{"compound": "β-In0.25Ga1.75O3/β-Al1.25In0.25Ga0.5O3 on β-Al0.25Ga1.75O3(010)", "method": "an ML model of a dielectric-dependent hybrid with spin–orbit coupling", "remark": "this method failed a lab check", "valence band offset Ev(β-In₀.₂₅Ga₁.₇₅O₃) − Ev(β-Al₁.₂₅In₀.₂₅Ga₀.₅O₃) [eV]": 0.11}
{"compound": "La0.5Y0.5Al0.25Sc0.75O3/BaTiO3 on SrTiO3(001)", "method": "an ML model of a dielectric-dependent hybrid with spin–orbit coupling", "remark": "this method failed a lab check", "valence band offset Ev(La₀.₅Y₀.₅Al₀.₂₅Sc₀.₇₅O₃) − Ev(BaTiO₃) [eV]": -0.28}
{"compound": "β-Al0.5In0.25Ga1.25O3/β-AlGaO3 on β-AlGaO3(010)", "method": "an ML model of a dielectric-dependent hybrid with spin–orbit coupling", "remark": "this method failed a lab check", "valence band offset Ev(β-Al₀.₅In₀.₂₅Ga₁.₂₅O₃) − Ev(β-AlGaO₃) [eV]": 0.17}
{"compound": "AgSbO₃/AgTa₀.₂₅Nb₀.₇₅O₃, pseudomorphic on LaScO₃(001)", "method": "an ML model of a dielectric-dependent hybrid with spin–orbit coupling", "remark": "this method failed a lab check", "valence band offset Ev(AgSbO₃) − Ev(AgTa₀.₂₅Nb₀.₇₅O₃) [eV]": -0.04}
{"compound": "PbZrO₃/Ba₀.₅Pb₀.₅SnO₃, pseudomorphic on Ca₀.₅Pb₀.₅Hf₀.₂₅Sn₀.₇₅O₃(001)", "method": "an ML model of a dielectric-dependent hybrid with spin–orbit coupling", "remark": "this method failed a lab check", "valence band offset Ev(PbZrO₃) − Ev(Ba₀.₅Pb₀.₅SnO₃) [eV]": 0.89}
{"compound": "NaNbO3/KTaO3 on LaAl0.5Sc0.5O3(001)", "method": "an ML model of a dielectric-dependent hybrid with spin–orbit coupling", "remark": "this method failed a lab check", "valence band offset Ev(NaNbO₃) − Ev(KTaO₃) [eV]": 0.15}
{"compound": "Sr₀.₅Ca₀.₅TiO₃/LaScO₃, pseudomorphic on AgTa₀.₂₅Sb₀.₇₅O₃(001)", "method": "an ML model of a dielectric-dependent hybrid with spin–orbit coupling", "remark": "this method failed a lab check", "valence band offset Ev(Sr₀.₅Ca₀.₅TiO₃) − Ev(LaScO₃) [eV]": 0.12}
{"compound": "β-AlIn₀.₂₅Ga₀.₇₅O₃/β-(Al₀.₇₅Ga₀.₂₅)₂O₃, pseudomorphic on β-Al₀.₇₅In₀.₂₅GaO₃(2̄01)", "method": "an ML model of a dielectric-dependent hybrid with spin–orbit coupling", "remark": "this method failed a lab check", "valence band offset Ev(β-AlIn₀.₂₅Ga₀.₇₅O₃) − Ev(β-Al₁.₅Ga₀.₅O₃) [eV]": 0.34}
{"compound": "LaAlO₃/SrHf₀.₂₅Sn₀.₇₅O₃, pseudomorphic on SrTiO₃(001)", "method": "an ML model of a dielectric-dependent hybrid with spin–orbit coupling", "remark": "this method failed a lab check", "valence band offset Ev(LaAlO₃) − Ev(SrHf₀.₂₅Sn₀.₇₅O₃) [eV]": 0.67}
{"compound": "PbTiO3/Ba0.5Sr0.5Sn0.75Ge0.25O3 on LSAT(001)", "method": "an ML model of a dielectric-dependent hybrid with spin–orbit coupling", "remark": "this method failed a lab check", "valence band offset Ev(PbTiO₃) − Ev(Ba₀.₅Sr₀.₅Sn₀.₇₅Ge₀.₂₅O₃) [eV]": 1.75}
{"compound": "SrTiO3/Y0.5Bi0.5GaO3 on KNbO3(001)", "method": "an ML model of a dielectric-dependent hybrid with spin–orbit coupling", "remark": "this method failed a lab check", "valence band offset Ev(SrTiO₃) − Ev(Y₀.₅Bi₀.₅GaO₃) [eV]": -0.59}
{"compound": "β-Al₀.₅In₀.₅GaO₃/β-Ga₂O₃, pseudomorphic on β-Ga₂O₃(2̄01)", "method": "an ML model of a dielectric-dependent hybrid with spin–orbit coupling", "remark": "this method failed a lab check", "valence band offset Ev(β-Al₀.₅In₀.₅GaO₃) − Ev(β-Ga₂O₃) [eV]": 0.40}